Estimates, from a fitted model

Table. ML-estimated Young's modulus E [GPa].
As3GeC = 43.8
ZrNiPt = 209
Tl2Ti4P4Cd2O21 = 129
P-62m PrAgGe = 119
Gd1.1Y0.9O3 = 179
SrSb2Fe2O7 = 136
KAlC2 = 70
EuScSn2 = 76
ZrH4C4N = 41.0
KMn2Se2 = 35.4
Ba0.42Ni4Sb6.9Sn5.1 = 115
TiSSb = 135
O6H11SeSi = 24.7
Nb0.2727N0.6363B2 = 435
I4_1/amd ScTaS4 = 72
Hf0.885Nb0.0224Ru0.0896O0.0018 = 120
PdSi2 = 129
Al0.5Pt3.5 = 200
TeC2 = 25.6
HfNbMgTiMoC5 = 389
HfBe12 = 306
YHfNi10 = 206
Si2Rh = 135
NbMnMo = 240